# Properties predicted by machine learning for possibly hypothetical materials (not first-principles results)

compound  space group  case  theory  result
Bi2O2(SO3)  Aem2  -  ML-r²SCAN+rVV10 shifted to the HSE06 gap  refractive index in the long-wavelength limit 2.1
ordered Hf0.25Ti0.75N  Pm-3m  -  ML-r²SCAN  F_vib(1000 K) -200 meV per atom
Lu3Pt2In3  Cmcm  -  ML-r²SCAN+rVV10  volume 22 Å³ per atom
Mg2CaTeO6  C2  -  ML-r²SCAN shifted to the HSE06 gap  n(589 nm) 1.8
Sc2SnO5  C2/c  -  ML-r²SCAN  volume 12 Å³ per atom
K2PtH4  P321  -  ML-r²SCAN+rVV10 shifted to the HSE06 gap  Δn at 589 nm 0.04
La2AgAu2  P4/mbm  -  ML-r²SCAN  C44 23 GPa
Ba2AuF6  Cmce  at 300 K  ML-r²SCAN  median free path of the heat carriers 12 nm